A pair of Ga_Cu and Cu_Ga antisite defects in ScCu2Ga in Fm-3m (charge: 0) was studied in ML-r2SCAN, where its energy to exchange two nearby atoms equals 0.94 eV.
Within ML-r2SCAN+rVV10 with HSE06 band edges, hexagonal BN(0001)/α-CdP2(010) is found to have a valence offset (film less substrate) of -2.17 eV.
Within ML-r2SCAN, the BaRhIrGe2 (100) surface in I-4m2 is found to have a work function of 3.49 eV.
Cu2TaO3 in P2/c was studied in ML-r2SCAN, where its shear modulus equals 32.6 GPa.
Within ML-r2SCAN+rVV10, the K4Gd4Be3ZnSe12 (-212) surface in P-1 is found to have an ionization energy of 4.91 eV.
The point defect Hg_i in HgZnSe2 in I-42d (at the chemical potential limit most favorable to the defect) was studied in ML-r2SCAN+rVV10 with HSE06 band edges (remark: further charges may be stable), where its formation energy with Fermi level in mid gap equals 1.26 eV.
a stack with a mixed oxide of boron (50%) and radium (50%) between amorphous SiO2 and amorphous HfO2 was studied in ML-r2SCAN (remark: a learned potential made the glass; this method failed a lab check; the HfO2 is largely crystalline), where its threshold shift equals -0.931 V.
Hg0.5Zn0.5S/Al0.0625Ga0.9375As on GaAs(001) was studied in ML-HSE06 + SOC (remark: this method failed a lab check), where its hole barrier from the first layer into the second equals -0.95 eV.